ErWB4 (Pbam)
functional: ML-DFT-r2SCAN
ε_∞ (r2SCAN): 30.2

amorphous Fe46B22Ni21Ta11
functional: ML-DFT-r2SCAN
remark: a learned potential made the glass
ΔE_form: -0.03 eV per atom

β-AlGaO3/β-Al1.5Ga0.5O3 on β-Al0.5Ga1.5O3(−201)
functional: an ML model of a dielectric-dependent hybrid+SOC
remark: this method failed a lab check
VBO (β-AlGaO3 relative to β-Al1.5Ga0.5O3): 0.19 eV

Tl2Fe3S4 (Pm)
functional: ML-DFT-r2SCAN
static dielectric constant: 25.4